A fitted model's guesses for real and hypothetical materials (not simulated directly):

NaInPbSe4 (I-4, no. 82) by ML-r2SCAN+rVV10 shifted to the HSE06 gap => optical birefringence (λ → ∞) 0.111
CoMoS4 (P-6m2, no. 187) by ML-r2SCAN+rVV10 and r2SCAN => absolute value of the hydrostatic piezoelectric modulus dh 0.17 pC/N
F-43m GaP (110) with a P4/nmm SrHBr (001) overlayer by ML-r2SCAN+rVV10 with HSE06 band edges => conduction band offset ΔEc (positive if lower in GaP) 1.29 eV
Sr2ZnBiSb (Cmc2_1, no. 36) by ML-r2SCAN+rVV10 => Poisson's ratio (μ) 0.252
BaBi2MnS5 (I4/mcm, no. 140) by ML-r2SCAN meta-GGA => Debye temperature from the mean phonon frequency 288 K
Ga2S3 (digallium trisulfide) (Cmc2_1, no. 36) by ML-r2SCAN+rVV10 and r2SCAN => largest longitudinal piezoelectric stress constant 0.17 C/m2
NiYAgF6 (P-31c, no. 163) by ML-r2SCAN meta-GGA => IR intensity summed over all modes 2068 km/mol
Ti3Al3C (Fd-3m, no. 227) by ML-r2SCAN meta-GGA => volume-normalized absorption cross section of a small nanosphere in water (400–700 nm) 13.0 μm²/μm³
ScAu10 (Fd-3m, no. 227) by ML-r2SCAN meta-GGA => vF,rms 6.37 ×10⁵ m/s
Ba3Pt3Zn8 (Immm, no. 71) by ML-r2SCAN meta-GGA => volume-normalized absorption cross section of a small nanosphere in water (700–1350 nm) 6.65 μm²/μm³
Ti4Al4FeSiGe3 (P3m1, no. 156) by ML-r2SCAN meta-GGA => hyperbolic window width 0.000 eV
Zr2AlGe (P21/m) by ML-r2SCAN meta-GGA => CIELAB lightness L* 74.1